Approximate values: calculated results with some random noise added.

For a cubic GaP(110)/tetragonal MgF2(100) heterostructure, we find the approximate r2SCAN+rVV10 with HSE06 band edges conduction-band offset (GaP minus MgF2) to be about -2.14 eV.
This section concerns the S impurity in Ti at T = 600 K, whose Gibbs free energy of grain boundary segregation in approximate r2SCAN is about -0.04 eV.
For the Al0.5Ga0.5As/GaAs(001) heterojunction with an interfacial P_As defect (impurity sheet density 0.78×10¹⁴ cm⁻²), the segregation energy from bulk GaAs at the approximate r2SCAN level of theory is 0.02 eV.
Approximate HSE06 with spin–orbit coupling predicts the valence-band offset (Al0.1875Ga0.8125As minus Ge) for the Al0.1875Ga0.8125As–Ge heterointerface grown on Ge(110) to be about -0.7 eV.
Approximate r2SCAN | the complex formed by an Y-for-Hf substitution and a Sn-for-Hf substitution (Y_{Hf}–Sn_{Hf}) in m-HfO2 | binding energy of the complex (Sn_{Hf}^{0} + Y_{Hf}^{-1} ⇌ (Sn_{Hf}–Y_{Hf})^{-1}, energy cost of separating the pair) | -0.4 eV
For reference, the approximate HSE06 energy of segregation from the germanium interior to the interface for Bi substituting for Ge at the interface between GaAs and the Ge(001) substrate (impurity sheet density 1.55×10¹⁴ cm⁻²) is -0.03 eV.
Question: For a substitutional Si impurity (Ga or In site) at the In0.25Ga0.75As/GaAs(001) interface (impurity sheet density 1.56×10¹⁴ cm⁻²), what is the ΔE (substituting for Ga in bulk GaAs, relative to the main interface site) in approximate HSE06? Answer: about 0.08 eV.
Estimated (-1/-2) CTL above the VBM for the complex formed by a N-site vacancy and a C-for-N substitution (V_{N}–C_{N}) in N2OSi2 (Cmc2_1, no. 36) (remark: C_N–v_N can rearrange into a lower defect) (approximate PBE0): about 5.0 eV.
Here the conduction-band offset (GaSb minus Zn0.8125Mg0.1875Se0.1875Te0.8125) for the Zn0.8125Mg0.1875Se0.1875Te0.8125–GaSb heterointerface grown on GaSb(110) (remark: this method failed a lab check: barrier for electrons) is given by approximate HSE06 with spin–orbit coupling as -0.03 eV.
For Ca on La's site next to Mg on Al's site in rhombohedral LaAlO3 (R-3c), the (0/-2) CTL above the VBM expected from approximate r2SCAN is 0.27 eV.
The approximate r2SCAN number for the E_m (3D) of B migration by the interstitial mechanism in SiO2 (P3221, α-quartz, charge -1) (remark: The r2SCAN search in the smaller supercell gave a path whose top lies 0.4 eV above this path's highest saddle in that same cell) is about 2.6 eV.
The approximate r2SCAN prediction for the E_m (3D) of Ta_{i} diffusion in zinc blende AlAs (charge state +2, unpaired electrons: 3) (remark: If the spin changes on the way, to 1 unpaired electrons, the barrier in r2SCAN could be as low as 2.27 eV; If the spin changes on the way, to 1 unpaired electrons, the barrier in HSE06 could be as low as 2.34 eV) is about 2.24 eV.
In this work, the E_c − E_F at the interface for the trigonal ZrTe2(0001)/tetragonal HfO2(101) contact (remark: this method failed a lab check: a barrier's change between two metals on one substrate) at the approximate r2SCAN+rVV10 with HSE06 band edges level is about 3.53 eV.
In the case of an interfacial Zn_Ge or Zn_Si defect in the Si0.75Ge0.25/Si(110) heterostructure (impurity sheet density 1.19×10¹⁴ cm⁻²) (remark: the alloy is an ordered stand-in), the substitutional impurity energy in the first atomic plane of silicon, referenced to the principal interfacial site from approximate r2SCAN is 0.1 eV.
Within approximate HSE06, the highest saddle-point energy for solute jumps for the Ti–vacancy pair moving on the Ga sublattice in zinc blende AsGa (charge state -2) comes to 0.77 eV.
Approximate HSE06 predicts the binding energy of the complex (E_F = E_v + E_g/2, energy cost of separating the pair) for Ca on Al's site next to Zn on Al's site in alpha-Al2O3 (R-3c) to be -0.36 eV.
We consider a trigonal Te(10-10)/orthorhombic Al4CO4(010) heterostructure, for which the approximate r2SCAN+rVV10 with HSE06 band edges conduction-band offset (Te minus Al4CO4) is about -2.73 eV.
